Rough figures, taken from calculations and perturbed at random

polar orthorhombic HfO2, F on O's site next to a vacancy of O; approximate HSE06; transition level above valence band (+1/0): 5.56 eV